Predictions of a model fitted to DFT for known or invented materials (not simulated directly).

formula; method; remark; result
delafossite PtCoO2(01-12)/orthorhombic P(010) contact; ML-r²SCAN+rVV10 with HSE06 band edges; this method failed a lab check; electron injection barrier 0.19 eV
P4/nmm PbClF(001) on F-43m GaN(110); ML-r²SCAN+rVV10 with HSE06 band edges; -; valence band lineup (PbClF measured from GaN) -1.27 eV